ML estimates for real and hypothetical materials (not simulated directly)

| crystal | space group | case | method | remark | result |
|---|---|---|---|---|---|
| a-GeO2-B2O3-Nb2O5-P2O5 (molar ratio 45:21.7:21.7:11.6) | - | - | ML-r2SCAN with HSE06's shift | a learned potential made the glass; this method failed a lab check | estimated Tauc gap 4.63 eV |
| InAs/InxGa1−xAs (x = 0.625), (001) orientation, at the in-plane lattice constant of ZnTe | - | - | ML-HSE06 + spin-orbit coupling | this method failed a lab check | valence band offset ΔEv (positive if lower in In0.625Ga0.375As) -0.08 eV |
| Ga3In3Te3AsP3 | P21/c | - | ML-r2SCAN | - | estimated Eg 0.88 eV |
| Nb2CaO4 | Cmm2 | O vacancy (V_O) diffusion, ion charge: -2, path: the easiest | ML-r2SCAN on a learned potential's paths | - | barrier height for migration 1.53 eV |
| SnCu2MgS4 | I222 | (0 1 0)-oriented surface | ML-r2SCAN+rVV10 | - | ionization potential 5.61 eV |
| amorphous Ga54Si26Se20 | - | - | ML-r2SCAN+rVV10 | a learned potential made the glass | Young's modulus E 78 GPa |
| CrCa2AsO6 | P21/m | - | ML-r2SCAN+U | without LO-TO splitting | top zone-centre optical mode 785 cm^-1 |
| Zn3Os on amorphous HfO2 | - | - | ML-r2SCAN | a learned potential made the glass | ideal work of separation with unrelaxed surfaces 1.20 J/m2 |
| ScHf18N3 | P-6m2 | neutral N vacancy, N-rich | ML-r2SCAN | - | defect formation energy 3.99 eV |
| Co(0001) on Ca-ended orthorhombic perovskite-structured CaZrO3(010) | - | - | ML-r2SCAN+rVV10 with HSE06 band edges | - | electron Schottky barrier 1.93 eV |
| Ga2Ca3As4 | C2/c | (0 1 0)-oriented surface | an ML model of the study of adsorption in HSE06 (starting from r2SCAN+rVV10's structures) | - | adsorption energy E_ads of CO calculated with the HSE06 hybrid functional -0.35 eV |
| hafnium(IV) nitride (Hf3N4) | Pnma | N vacancy (V_N) diffusion, ion charge: -3, path: the easiest | ML-HSE06 on a learned potential's paths | - | barrier height for migration 1.68 eV |
| NaGa2Ge2TeMo2 | Pnma | - | ML-r2SCAN+rVV10 | - | shear modulus μ 43.5 GPa |
| CeNiAs | C2/m | - | ML-r2SCAN+rVV10 | - | estimated Eg 0.00 eV |
| trigonal CaCd2Sb2(0001)/perovskite YScO3(100) heterostructure | - | - | ML-r2SCAN+rVV10 with HSE06 band edges | - | valence band offset ΔEv (positive if lower in YScO3) 3.59 eV |
| Sr2BSb2H | Pnma | - | ML-r2SCAN | - | mh* 0.39 mₑ |